* Ag2 Gd2 Nb1 O9 Sb1 in P-1, triclinic: ML-DFT-r2SCAN effective mass (holes) 4.4 m0
* CsNaPbF6 (cesium sodium lead fluoride) in P312, trigonal: ML-DFT-r2SCAN effective mass (holes) 23.4 m0